Predictions of a model fitted to DFT for real and hypothetical materials (not calculations).

When GdZr16O44 (R-3) is calculated with ML-r2SCAN, the Fermi-level density of states is 0.22 per eV per atom.